The numbers that follow are not calculations or measurements: all are machine-learned estimates of what the specified method would give. Some random noise has been added.

With surrogate r2SCAN+rVV10, the relaxed separation work for a layer of CoAl(110) on a substrate of C54-type TiSi2(001) with 11.5 N atoms per square nanometre sandwiched between them (remark: this method has passed no lab check, and failed one on pairs that react) is 2.2 J/m2.
We consider the Sr(111)/Al-ended 211 MAX-type Ti2AlC(0001) junction incorporating P at 12.4 atoms per nm² (remark: this method has passed no lab check, and failed one on pairs that react), for which the surrogate r2SCAN+rVV10 interfacial work of separation is about 1.4 J/m2.
Turning to Mo(110) on V-ended V3Si(001) (A15 structure) with 4.6e14 B atoms per square centimetre between them (remark: this method has passed no lab check, and failed one on pairs that react), the surrogate r2SCAN+rVV10 work of adhesion (energy per area to part the interface into relaxed surfaces, leaving the impurity where the energy is lower) amounts to 5.2 J/m2.
Our surrogate r2SCAN+rVV10 estimate of the impurity-modified work of separation for Cu(111) in contact with HfO2(-111) (baddeleyite structure) across an interface containing 9.2 atoms of F per square nanometre (remark: this method failed a lab check: a work of adhesion's change between two substrates) is about 1.64 J/m2.
The surrogate r2SCAN prediction for the relaxed interfacial work of separation of Ir(111) on La2O3(0001) (A-type sesquioxide structure) with 13.1 S atoms per square nanometre where the two meet (remark: not checked against measurements) is 0.24 J/m².
Checked the surrogate r2SCAN+rVV10 separation energy per unit area (after relaxation, impurity kept on the side that minimizes the energy) for Si3N4(0001) (α-silicon nitride structure) coated with Li(110), with O at a dose of 6.7e14 cm^-2 at the boundary (remark: this method failed its lab check) and got 2.4 J/m2.
With the surrogate r2SCAN functional, the relaxed separation energy per unit area for the Ir(111)/baddeleyite-type HfO2(111) stack with N at 0.60 monolayer coverage between the layers (remark: not checked against measurements) works out to about 0.4 J/m².
For A-type sesquioxide-type La2O3(0001) coated with La(001), with an amount of N equivalent to 2/3 ML at the boundary (remark: not checked against measurements), the relaxed work of adhesion at the surrogate r2SCAN level of theory is 1.0 J/m2.
For the relaxed separation work (lower of the values for leaving the impurity on the film or on the substrate) for the interface between W(110) and rock salt-type MgO(110) containing 0.68 ML of Ti (remark: this method failed a lab check: a work of adhesion's change between two substrates), the surrogate r2SCAN+rVV10 value is 2.7 J/m2.
